A (100) slab of tetragonal Pr2Ni2In [P4/mbm] was studied in an ML model of the study of adsorption in HSE06 (starting from r²SCAN's structures), where its adsorption energy of COOH by HSE06 equals -2.13 eV.